Surrogate-model predictions for real and hypothetical materials

amorphous Ca2Ga2O5 on monolayer MoS2 by ML-r2SCAN with hybrid band edges (remark: a learned potential made the glass; this method failed a lab check) → conduction band offset (insulator relative to the semiconductor) 2.32 eV
ScLaAs (210) (I4/mmm, No. 139) by ML-r2SCAN+rVV10 → work function φ 3.09 eV
CuGe3Au2 (0001) (R3m, No. 160) by ML-r2SCAN+rVV10 → work function φ 4.69 eV
Ti2Ir6B (Fm-3m), (331) surface by ML-r2SCAN+rVV10 → surface energy 3.29 J m⁻²
YInO3–BaSnO3 heterointerface, coherently strained to (001)-oriented SrTiO3 by an ML model of a dielectric-dependent hybrid with spin–orbit coupling (remark: this method failed a lab check) → valence-band edge of the first layer above that of the second layer 0.85 eV
Na (110) coating on CeO2 (111) by ML-r2SCAN+rVV10 with HSE06 band edges → n-SBH 0.66 eV
LaScO3 (Pnma), Zr on La's site, in the growth that favours it most by ML-r2SCAN with HSE06 band edges (remark: further charges may be stable) → formation energy (E_F = E_g/2) -0.13 eV
CuP2O4 (P42/mbc), (210) surface by ML-r2SCAN+U+rVV10 → surface energy 0.24 J m⁻²